Rough figures, taken from calculations and perturbed at random.

For In substituting for Ge or Si at the Si0.75Ge0.25/Si(001) heterointerface (1.69 x 10^14 cm^-2) (remark: the alloy is an ordered stand-in), the partition energy (inside Si0.75Ge0.25 less inside Si) expected from approximate HSE06 is about -0.3 eV.
Entry for a Rh(111) coating on Sn-terminated SrSnO3(010) (remark: this method failed a lab check: a work of adhesion's change between two substrates): approximate r2SCAN+rVV10 work of separation = about 2.16 J/m².
Checked the approximate r2SCAN with HSE06 band edges hole barrier for a NbIr/ZnO(10-10) stack (remark: this method failed its lab check) and got 2.5 eV.
The approximate HSE06 prediction for the binding energy (positive if they attract) (between neutral defects) of Al on La's site next to Hf on La's site in hexagonal La2O3 (P-3m1) (remark: a level of Hf_La(0) may be missing) is about 0.4 eV.
Result for a Ba–Ba defect pair (BaHf–BaHf) in monoclinic HfO2, approximate HSE06 level, metastable transition level below conduction band (0/-1): 3.34 eV.
Entry for Cu as an interstitial at the interface of In0.25Ga0.75N on GaN(0001) (2.85×10¹⁴ per cm²): approximate r2SCAN energy relative to the main interface site (as an interstitial, in the interior of GaN) = 0.5 eV.
